Machine-learning estimates, not calculations

compound  functional  remark  result
Pm-3m NbIr3 (111) with a P21/c molybdenum dioxide (010) overlayer  surrogate r2SCAN+rVV10  -  work of separation per unit area 2.8 J m-2
Pnma antimony selenide (101) with a F-43m zinc selenide (110) overlayer  surrogate r2SCAN+rVV10  -  work of separation per unit area 0.3 J m-2
F-43m zinc telluride (100) with an I-42d cadmium silicon arsenide (101) overlayer  surrogate r2SCAN+rVV10  -  work of separation per unit area 0.5 J m-2
Pm-3m HoHg (111) with a P6/mmm tantalum diboride (10-11) overlayer  surrogate r2SCAN+rVV10  -  work of separation per unit area 2.4 J m-2
P42/nmc zinc phosphide (100) with a Pm-3m cobalt aluminide (110) overlayer  surrogate r2SCAN+rVV10  this method failed a lab check: work of separation  work of separation per unit area 2.4 J m-2
Fm-3m lanthanum (111) with a P6/mmm niobium diboride (11-20) overlayer  surrogate r2SCAN+rVV10  -  work of separation per unit area 3.4 J m-2
P-3m1 MgBr2(0001) on P-3m1 Ag2BaS2(0001)  surrogate r2SCAN+rVV10  -  work of separation per unit area 0.3 J m-2
Fm-3m niobium nitride (100) with an I4/mcm pentatungsten trisilicide (100) overlayer  surrogate r2SCAN+rVV10  -  work of separation per unit area 2.2 J m-2
P-43m copper tantalum selenide (100) with an Im-3m tungsten (110) overlayer  surrogate r2SCAN+rVV10  this method failed a lab check: work of separation  work of separation per unit area 1.6 J m-2
Cmcm MgTi2O5(110) on P212121 ZnO2H2(001)  surrogate r2SCAN+rVV10  -  work of separation per unit area 1.4 J m-2
Pm-3m HfIr3(111) on R-3 ZnSnF6(01-12)  surrogate r2SCAN+rVV10  this method failed a lab check: work of separation  work of separation per unit area 1 J m-2
I41/amd Sn(110) on Pm-3m YZn(110)  surrogate r2SCAN+rVV10  -  work of separation per unit area 2.1 J m-2
P42/mmc platinum(II) sulfide (100) with a P-3m1 palladium thiophosphate (0001) overlayer  surrogate r2SCAN+rVV10  -  work of separation per unit area 0.8 J m-2
Pd(001) on TaSi2(0001) (C40 structure)  surrogate r2SCAN+rVV10  this method has passed no lab check, and failed one on pairs that react  interface separation energy 4.6 J m-2
scheelite-type calcium tungstate (112)/aluminum (001) interface  surrogate r2SCAN+rVV10  this method failed a lab check: a work of adhesion's change between two substrates  interface separation energy 0.6 J m-2
I-4 zinc gallium selenide (001) with a P213 zirconium oxysulfide (100) overlayer  surrogate r2SCAN+rVV10  -  work of separation per unit area 2 J m-2
I-43d yttrium sesquicarbide (100) with a P4/nmm zirconium silicon sulfide (001) overlayer  surrogate r2SCAN+rVV10  -  work of separation per unit area 1.5 J m-2
Pm-3m YAg(100) on P-3m1 MgCl2(0001)  surrogate r2SCAN+rVV10  this method failed a lab check: work of separation  work of separation per unit area 0.3 J m-2
Pm-3m LuMg (111) with a P63/mmc titanium (10-10) overlayer  surrogate r2SCAN+rVV10  -  work of separation per unit area 3.1 J m-2
Pm-3m TiIr3 (110) with a Fd-3m LiGa (111) overlayer  surrogate r2SCAN+rVV10  -  work of separation per unit area 3.6 J m-2
P63/mmc Pm(0001) on Fd-3m LaMg2(100)  surrogate r2SCAN+rVV10  -  work of separation per unit area 1.9 J m-2
Fm-3m barium telluride (100) with an I41/amd Zr9S2 (001) overlayer  surrogate r2SCAN+rVV10  this method failed a lab check: work of separation  work of separation per unit area 1.2 J m-2
I-42d silver indium selenide (103) with a P6/mmm zirconium diboride (0001) overlayer  surrogate r2SCAN+rVV10  this method failed a lab check: work of separation  work of separation per unit area 3 J m-2
Cmcm Zr3AlN (001) with a Fm-3m silver (111) overlayer  surrogate r2SCAN+rVV10  -  work of separation per unit area 2.3 J m-2